amorphous Ta59Ti24Si17 oxide; ML-r²SCAN+rVV10 (remark: a learned potential made the glass); Young's modulus (Y): 89 GPa
Cd$_{x}$Mg$_{1-x}$S (x = 0.9375)–In$_{x}$Ga$_{1-x}$P (x = 0.75) heterointerface, strained to In$_{0.4375}$Ga$_{0.5625}$As (001); ML-HSE06 with spin–orbit coupling (remark: this method failed a lab check); valence-band offset (Cd$_{0.9375}$Mg$_{0.0625}$S minus In$_{0.75}$Ga$_{0.25}$P): -1.01 eV
amorphous Ni$_{58}$Y$_{24}$B$_{18}$ alloy; ML-r2SCAN meta-GGA (remark: a learned potential made the glass); mass density: 6.86 g cm⁻³
AgKO (silver potassium oxide) (#1); ML-r2SCAN meta-GGA; clamped-ion permittivity ε$_{∞}$ computed with the r2SCAN functional: 3.80
CaSnTe$_{2}$ (calcium tin telluride) (#141); ML-HSE06 hybrid DFT; high-frequency dielectric constant ε$_{∞}$: 16.6
a-Ge$_{54}$Te$_{35}$Se$_{11}$; an ML model of a learned potential; mass density: 5.18 g cm⁻³
Hf$_{3}$NH$_{4}$ (#166); ML-r2SCAN meta-GGA; electrical resistivity at 300 K: 26.5 micro-ohm cm
intermetallic Ce$_{3}$Pt$_{3}$Bi$_{4}$ (#220); ML-r²SCAN+rVV10; predicted VBM–CBM gap: 0.00 eV
Zn$_{3}$SeS$_{2}$ (#9), cobalt dopant on a zinc site; ML-HSE06 hybrid DFT (remark: further charges may be stable); (0/-) charge transition level above the VBM: 2.59 eV
MgPa$_{2}$N$_{4}$ (magnesium protactinium nitride) (#74); ML-r²SCAN+U (remark: without LO-TO splitting); highest-frequency Γ mode without LO–TO splitting: 699 cm⁻¹
hexagonal Pd$_{2}$Si (0001)/orthorhombic Ag$_{5}$SbS$_{4}$ (010); ML-r²SCAN+rVV10 (remark: this method failed a lab check); work of separation: 1.44 J m-2
MgGa$_{3}$Sn$_{3}$Ge (magnesium gallium tin germanide) (#221); ML-HSE06 hybrid DFT; predicted VBM–CBM gap: 0.00 eV
barium calcium tungsten oxide (Ba$_{2}$CaWO$_{6}$) (#87), lanthanum dopant on a calcium site, under the most favorable growth conditions for the defect; ML-r²SCAN with HSE06 band edges (remark: further charges may be stable); formation energy with the Fermi level at midgap: -1.23 eV
Ba2CrNbO6 (C2/m), at 300 K; ML-r2SCAN meta-GGA; isotopically pure lattice thermal conductivity: 5.8 W m⁻¹ K⁻¹
Ba$_{4}$GaN (barium gallium nitride) (#12); ML-r²SCAN+rVV10; ΔE$_{f}$: -0.45 eV per atom
Zn$_{0.6875}$Mg$_{0.3125}$S$_{0.1875}$Se$_{0.8125}$–In$_{x}$Ga$_{1-x}$P (x = 0.9375) heterointerface, strained to Ge (110); ML-HSE06 with spin–orbit coupling (remark: this method failed a lab check); conduction-band offset (In$_{0.9375}$Ga$_{0.0625}$P minus Zn$_{0.6875}$Mg$_{0.3125}$S$_{0.1875}$Se$_{0.8125}$): -0.32 eV
Ir (111)/ML SnSe contact; ML-r²SCAN+rVV10; ideal work of separation (unrelaxed): 1.81 J m-2
intermetallic Ca$_{3}$TiZn$_{3}$ (#12); ML-r2SCAN meta-GGA; predicted VBM–CBM gap: 0.00 eV
Co$_{3}$WSe$_{6}$ (cobalt tungsten selenide) (#82); ML-HSE06 hybrid DFT; high-frequency dielectric constant ε$_{∞}$: 10.0
amorphous Ni44Ti44La12 oxide; ML-r²SCAN+rVV10 (remark: a learned potential made the glass); formation energy relative to the pure elements: -2.83 eV per atom
Pnma NiSi(011) on Fd-3m LaNi2(110); ML-r²SCAN+rVV10 (remark: this method failed a lab check); work of separation: 3.58 J m-2
a-SnO$_{2}$-ZnO-Ga$_{2}$O$_{3}$ (molar ratio 73.9:17.4:8.7); ML-r²SCAN+rVV10 (remark: a learned potential made the glass); formation energy relative to the pure elements: -1.76 eV per atom
trigonal AgScSe$_{2}$ (10-12)/hexagonal MoSe$_{2}$ (0001); ML-r²SCAN+rVV10 (remark: this method failed a lab check); work of separation: 0.35 J m-2
LuRbP$_{2}$O$_{7}$ (#14); ML-r2SCAN meta-GGA; static dielectric constant κ: 6.9
Pt (001)/anti-rutile-type Ti$_{2}$N (110); ML-r²SCAN+rVV10 (remark: this method failed a lab check); work of separation: 4.96 J m-2
intermetallic La$_{2}$Au$_{6}$Al$_{3}$ (#167); ML-r2SCAN meta-GGA; ΔE$_{f}$: -0.76 eV per atom
LaO$_{2}$ (lanthanum oxide) (#12), scandium dopant on a lanthanum site; an ML model of the study of a defect (r²SCAN+rVV10, against HSE06's band edges, with one trapped carrier's self-interaction removed) (remark: further charges may be stable); mid-gap defect formation energy in the most favourable chemical-potential limit: 1.27 eV
Ba$_{2}$Hf$_{2}$Ge$_{3}$PbO$_{13}$ (#12), (100) face; ML-r2SCAN meta-GGA; energy of adsorption of CO (r²SCAN meta-GGA): -0.38 eV
Be2CdTe3 (Cc), interstitial Te, in the growth that favours it most; ML-r²SCAN+rVV10 with HSE06 band edges (remark: further charges may be stable); formation energy with the Fermi level at midgap: 2.95 eV
Ga$_{2}$GeO$_{5}$ (#5); ML-r2SCAN meta-GGA; high-frequency dielectric constant ε$_{∞}$: 3.52
Sr$_{5}$Si$_{2}$Pt$_{4}$RhPb$_{3}$ (#12); ML-r²SCAN+rVV10; plasma frequency ω$_{p}$: 2.92 eV
amorphous B77H18Al5 at 1.470 g/cm³; ML-r²SCAN+rVV10 (remark: a learned potential made the glass); formation energy relative to the pure elements: 0.16 eV per atom